Surrogate-model predictions

Cmmm Ta5B6(111) on I41/amd Mo2N(001)
functional: estimated r²SCAN+rVV10
work of separation: 3.75 J/m²

Fm-3m CaS(100) on R-3m RbSmSe2(10-14)
functional: estimated r²SCAN+rVV10
work of separation: 0.47 J/m²

film of body-centered tetragonal In(110) on trigonal CdAs2O6(10-10)
functional: estimated r²SCAN+rVV10
remark: this method failed a lab check: work of separation
work of separation: 1.57 J/m²

Al(111) deposited on YVO4(100)
functional: estimated r²SCAN+rVV10
remark: this method failed a lab check: a work of adhesion's change between two substrates
work of separation: 0.86 J/m²

film of tetragonal FePt(101) on hexagonal InN(0001)A
functional: estimated r²SCAN+rVV10
remark: this method failed a lab check: work of separation
work of separation: 2.62 J/m²

film of bcc Mo(110) on chalcopyrite AgAlTe2(101)
functional: estimated r²SCAN+rVV10
remark: this method failed a lab check: work of separation
work of separation: 2.29 J/m²

film of cubic PtSn2(111) on hexagonal Tc(0001)
functional: estimated r²SCAN+rVV10
work of separation: 2.76 J/m²

Pnnm Pd2B(010) on P42/mnm MoO2(001)
functional: estimated r²SCAN+rVV10
work of separation: 1.74 J/m²

film of tetragonal Nb5Si3(110) on antiperovskite Sr3BiN(110)
functional: estimated r²SCAN+rVV10
remark: this method failed a lab check: work of separation
work of separation: 1.76 J/m²

film of B2 HoMg(100) on rock-salt NiO(100)
functional: estimated r²SCAN+rVV10
remark: this method failed a lab check: work of separation
work of separation: 2.04 J/m²

Pm-3m LaSn3(100) on Pnma Co2Si(001)
functional: estimated r²SCAN+rVV10
work of separation: 2.57 J/m²

Rh(001) on Ta-ended TaN(10−12) (tungsten carbide structure)
functional: estimated r²SCAN+rVV10
remark: this method has passed no lab check, and failed one on pairs that react
work of separation: 5.67 J/m²

Pnnm Zr2Se(010) on P63/m Sr3GaN3(0001)
functional: estimated r²SCAN+rVV10
remark: this method failed a lab check: work of separation
work of separation: 2.07 J/m²

Os(0001) on ZrO2(100) (polar orthorhombic hafnia structure)
functional: estimated r²SCAN+rVV10
remark: this method failed a lab check: a work of adhesion's change between two substrates
work of separation: 1.82 J/m²

film of orthorhombic Rb2S3(010) on monoclinic YTaO4(001)
functional: estimated r²SCAN+rVV10
work of separation: 0.66 J/m²

film of cubic CoGa(110) on cubic ZrRu(111)
functional: estimated r²SCAN+rVV10
work of separation: 3.92 J/m²

P63/mmc Hf(0001) on P6/mmm SrPd5(10-10)
functional: estimated r²SCAN+rVV10
work of separation: 5.04 J/m²

P63/mmc LiNbO2(0001) on Fm-3m NaBr(100)
functional: estimated r²SCAN+rVV10
work of separation: 0.49 J/m²

P4/mbm Nb3Si2(100) on P213 OsSi(110)
functional: estimated r²SCAN+rVV10
remark: this method failed a lab check: work of separation
work of separation: 4.71 J/m²

film of orthorhombic W2C(010) on α-V3S(101)
functional: estimated r²SCAN+rVV10
work of separation: 5.15 J/m²

film of tetragonal AgTaF6(001) on pyroxene-type BiGaO3(100)
functional: estimated r²SCAN+rVV10
work of separation: 0.8 J/m²

Pm-3n Nb3Te(110) on I4/mcm CoSn2(101)
functional: estimated r²SCAN+rVV10
work of separation: 3.64 J/m²

film of L12 VRh3(110) on monoclinic Cu2GeSe3(010)
functional: estimated r²SCAN+rVV10
remark: this method failed a lab check: work of separation
work of separation: 3.28 J/m²

film of tetragonal FePt(100) on orthorhombic PtGe2(010)
functional: estimated r²SCAN+rVV10
work of separation: 3 J/m²

film of tetragonal CoPt(001) on orthorhombic Bi2GeO5(110)
functional: estimated r²SCAN+rVV10
remark: this method failed a lab check: work of separation
work of separation: 1.87 J/m²

film of cubic Nb3Ge(100) on rock-salt KI(100)
functional: estimated r²SCAN+rVV10
remark: this method failed a lab check: work of separation
work of separation: 0.81 J/m²

CuAu(101) deposited on NaCl(110)
functional: estimated r²SCAN+rVV10
remark: this method failed a lab check: a work of adhesion's change between two substrates
work of separation: 0.48 J/m²

Fd-3m YNi2(100) on Fm-3m BaTe(100)
functional: estimated r²SCAN+rVV10
remark: this method failed a lab check: work of separation
work of separation: 1.33 J/m²

film of trigonal Ge2Sb2Te5(0001) on hexagonal Na3P(0001)
functional: estimated r²SCAN+rVV10
work of separation: 0.48 J/m²

film of cubic Ti2C(111) on anti-Ruddlesden-Popper Ca4P2O(001)
functional: estimated r²SCAN+rVV10
remark: this method failed a lab check: work of separation
work of separation: 1.47 J/m²

film of tetragonal Ba2PbO4(112) on rhombohedral InSe(0001)
functional: estimated r²SCAN+rVV10
work of separation: 0.28 J/m²

film of monoclinic Cu2SiS3(010) on M-LiTa3O8(110)
functional: estimated r²SCAN+rVV10
work of separation: 0.68 J/m²